Machine-learning estimates, not calculations

Within ML-HSE06, Li<sub>Si</sub>–Li<sub>i</sub> in β-trisilicon tetranitride is found to have a binding energy E<sub>b</sub> (positive = bound) for (Li<sub>Si</sub>-Li<sub>i</sub>)<sup>0</sup> from Li<sub>Si</sub><sup>-1</sup> + Li<sub>i</sub><sup>+1</sup> of 1.66 eV. C<sub>Hf</sub>–Nb<sub>Hf</sub> in m-hafnium dioxide was studied in ML-estimated HSE06 (remark: shallow levels aren't counted), where its (-1/-2) thermodynamic transition level above the valence band edge equals 4.34 eV. Ti<sub>Mg</sub>–Mn<sub>i</sub> in magnesia was studied in ML-HSE06, where its binding energy E<sub>b</sub> (positive = bound) for (Ti<sub>Mg</sub>-Mn<sub>i</sub>)<sup>+4</sup> from Ti<sub>Mg</sub><sup>+2</sup> + Mn<sub>i</sub><sup>+2</sup> equals -1.49 eV. N on O's site next to Se on O's site in rutile GeO2 (space group P42/mnm) was studied in surrogate HSE06, where its binding energy E<sub>b</sub> (positive = bound) for (N<sub>O</sub>-Se<sub>O</sub>)<sup>+2</sup> from N<sub>O</sub><sup>0</sup> + Se<sub>O</sub><sup>+2</sup> equals 1.28 eV. Ag<sub>B</sub>–Be<sub>i</sub> in hexagonal boron nitride was studied in estimated HSE06 (remark: shallow levels aren't counted), where its (0/-1) thermodynamic transition level above the valence band edge equals 4.25 eV. Within ML-predicted HSE06, Na<sub>Ga</sub>–Si<sub>Ga</sub> in gallium(III) arsenide (remark: shallow levels aren't counted) is found to have a (0/-1) thermodynamic transition level above the valence band edge of 0.11 eV. Ga<sub>Al</sub>–Nb<sub>Al</sub> in aluminium nitride was studied in surrogate HSE06, where its binding energy E<sub>b</sub> (positive = bound) for (Ga<sub>Al</sub>-Nb<sub>Al</sub>)<sup>+1</sup> from Ga<sub>Al</sub><sup>0</sup> + Nb<sub>Al</sub><sup>+1</sup> equals 0.03 eV. Within estimated HSE06, S<sub>O</sub>–Cl<sub>i</sub> in m-zirconium oxide is found to have a binding energy E<sub>b</sub> (positive = bound) for neutral defects of 0.47 eV. Within estimated r²SCAN, Sc migration by the interstitial mechanism in SiO2 (space group P3221) (α-quartz, charge +3) is found to have a migration barrier of 0.46 eV. Cl<sub>P</sub>–Ga<sub>P</sub> in indium(III) phosphide was studied in ML-predicted HSE06 (remark: shallow levels aren't counted), where its (+3/+2) thermodynamic transition level above the valence band edge equals 0.02 eV. Within estimated HSE06, Al<sub>Zn</sub>–N<sub>O</sub> in zinc(II) oxide is found to have a binding energy E<sub>b</sub> (positive = bound) for neutral defects of 1.99 eV. Within surrogate HSE06, Mo<sub>Al</sub>–Ni<sub>Al</sub> in α-aluminium oxide (space group R-3c) is found to have a binding energy E<sub>b</sub> (positive = bound) for (Mo<sub>Al</sub>-Ni<sub>Al</sub>)<sup>+3</sup> from Mo<sub>Al</sub><sup>+3</sup> + Ni<sub>Al</sub><sup>0</sup> of -0.03 eV. Within ML-HSE06, P<sub>Hf</sub>–Y<sub>Hf</sub> in hafnium zirconate (space group Pc) (ordered alloy structure) (remark: shallow levels aren't counted) is found to have a (+1/0) thermodynamic transition level above the valence band edge of 0.66 eV. Within ML-estimated r²SCAN, Cu migration by the interstitial mechanism in WSe2 (space group P63/mmc) (bulk 2H, charge 0) is found to have a migration barrier of 0.74 eV. Ni<sub>i</sub> migration in 4H-carborundum (+2 charge state) was studied in surrogate r²SCAN, where its migration barrier equals 2.32 eV. Within ML-estimated HSE06, Na<sub>Si</sub>–Pd<sub>Si</sub> in elemental silicon (remark: shallow levels aren't counted) is found to have a (0/-1) thermodynamic transition level above the valence band edge of 0.65 eV. Ag<sub>Ga</sub>–Lu<sub>Ga</sub> in monoclinic gallia was studied in estimated HSE06 (remark: shallow levels aren't counted), where its (-1/-2) thermodynamic transition level above the valence band edge equals 1.94 eV. Within ML-HSE06, Hf<sub>Ga</sub>–Sn<sub>Ga</sub> in gallium(III) nitride (remark: shallow levels aren't counted) is found to have a (+1/0) thermodynamic transition level above the valence band edge of 3.17 eV. N<sub>O</sub>–Nb<sub>Sr</sub> in tetragonal strontium titanium oxide (space group I4/mcm) was studied in ML-predicted HSE06 (remark: shallow levels aren't counted), where its (+5/+2) thermodynamic transition level above the valence band edge equals 1.5 eV. Within ML-HSE06, P<sub>O</sub>–Y<sub>In</sub> in cubic indium sesquioxide (remark: shallow levels aren't counted) is found to have a (+1/-1) thermodynamic transition level above the valence band edge of 2.26 eV. Ta<sub>Sc</sub>–Li<sub>i</sub> in cubic scandium(III) oxide (space group Ia-3) was studied in ML-HSE06 (remark: shallow levels aren't counted), where its (+1/0) thermodynamic transition level below the conduction band edge equals 0.62 eV. Within ML-predicted HSE06, Ga<sub>Mo</sub>–Na<sub>Mo</sub> in molybdenite (molybdenum(IV) sulfide) (space group P6<sub>3</sub>/mmc) is found to have a binding energy E<sub>b</sub> (positive = bound) for (Ga<sub>Mo</sub>-Na<sub>Mo</sub>)<sup>-1</sup> from Ga<sub>Mo</sub><sup>0</sup> + Na<sub>Mo</sub><sup>-1</sup> of 1.21 eV. Within surrogate r²SCAN, Br migration by the interstitial mechanism in ZnSe (space group F-43m) (zinc-blende, charge +1) is found to have a migration barrier of 0.63 eV. N<sub>Ge</sub>–Te<sub>Ge</sub> in germanium was studied in ML-HSE06, where its binding energy E<sub>b</sub> (positive = bound) for neutral defects equals 2.14 eV.